Machine-learning estimates, not calculations

## HfO2 (P21/c), tungsten migration by the interstitial mechanism, monoclinic, charge 0
surrogate r2SCAN results
migration barrier: 3.02 eV